Estimated by a model fitted to DFT

Calculations on yttrium on the hafnium site complexed with chromium in an interstitial position in monoclinic HfO2 (P2_1/c) with surrogate HSE06 (remark: shallow levels aren't counted) yield a donor level (+/0) above Ev of 3.04 eV.

Calculations on Cr migration by the vacancy mechanism in SiC (P63mc) (4H, on C's site, paired with a vacancy of C, charge +1) with surrogate HSE06 yield a migration barrier of 5 eV.